None of the values below was calculated or measured; each is a machine-learned estimate of what the named method would yield. Some random noise has been added.

Method: ML-estimated r²SCAN+rVV10; property: relaxed work of adhesion; structure: the Ag (111)-on-MoB (110) (α-MoB structure) interface carrying carbon at an areal density of 5.4 nm^-2 (remark: this method has passed no lab check, and failed one on pairs that react); value: 1.80 J m⁻².
We consider W (110) bonded to Sr-ended SrVO3 (001) (cubic perovskite structure) with oxygen impurities at 1.1e15 cm⁻² in between (remark: not checked against measurements), for which the ML-estimated r2SCAN meta-GGA relaxed work of separation (impurity left on the energetically preferred surface) is 1.14 J m⁻².
Our ML-estimated r²SCAN+rVV10 estimate of the relaxed separation energy per unit area for K (110) in contact with TaN-ended TaN (10-11) (tungsten carbide structure) across an interface containing 5.7 boron atoms per square nanometre (remark: this method has passed no lab check, and failed one on pairs that react) is 1.55 J m⁻².
Method: ML-estimated r²SCAN+rVV10; property: relaxed separation work; structure: the TiN (001)/Mo-ended Mo3Si (110) (A15 structure) boundary decorated with a sheet density of 2.0e14 hydrogen atoms per cm² (remark: this method has passed no lab check, and failed one on pairs that react); value: 2.54 J m⁻².
With ML-estimated r²SCAN+rVV10, the relaxed work of adhesion for the CuAu (101)/Zr-ended ZrB2 (0001) (aluminium diboride structure) interface after the addition of 9.0 atoms/nm² of boron (remark: this method has passed no lab check, and failed one on pairs that react) is 3.4 J m⁻².
Note that the ML-estimated r²SCAN+rVV10 relaxed work of separation for an interface holding 3.8 atoms of nitrogen per square nanometre between Ru (0001) and In2O3 (0001) (corundum structure) (remark: this method failed a lab check: a work of adhesion's change between two substrates) is 0.9 J m⁻².
According to ML-estimated r²SCAN+rVV10, the relaxed work of separation for Be (0001) bonded to YB2 (10-11) (aluminium diboride structure) with sulfur at 0.61 monolayer coverage in between (remark: this method has passed no lab check, and failed one on pairs that react) equals 2.8 J m⁻².
Estimated relaxed work of adhesion for AgMg (110) bonded to ZrO2 (111) (baddeleyite structure) with boron at 14.2 atoms per nm² in between (remark: this method failed a lab check: a work of adhesion's change between two substrates) (ML-estimated r²SCAN+rVV10): about 0.8 J m⁻².
Within ML-estimated r2SCAN meta-GGA, the work of adhesion (energy per area to part the interface into relaxed surfaces, leaving the impurity where the energy is lower) for an overlayer of Ni (001) on Al2O3 (11-20) (corundum structure) with 9.8e14 atoms/cm² of oxygen at the buried interface (remark: not checked against measurements) comes to 1.4 J m⁻².
As for the Ba (110)/Zr-ended ZrB2 (0001) (aluminium diboride structure) interface with 2.9e14 sulfur atoms per square centimetre (remark: this method has passed no lab check, and failed one on pairs that react), the work of separation with ML-estimated r²SCAN+rVV10 comes out at 1.66 J m⁻².
The short answer is that the ML-estimated r²SCAN+rVV10 work of adhesion (energy per area to part the interface into relaxed surfaces, leaving the impurity where the energy is lower) for NiGe (011) (MnP structure) coated with Fe (110), with 12.2 boron atoms per square nanometre at the boundary (remark: this method has passed no lab check, and failed one on pairs that react) is 2.6 J m⁻².
Within the ML-estimated r²SCAN+rVV10 approximation, the relaxed separation energy per unit area for an interface holding boron at a dose of 1.0e15 cm^-2 between Au (111) and Pt-ended PtCoO2 (0001) (delafossite structure) (remark: this method has passed no lab check, and failed one on pairs that react) takes the value 2.4 J m⁻².
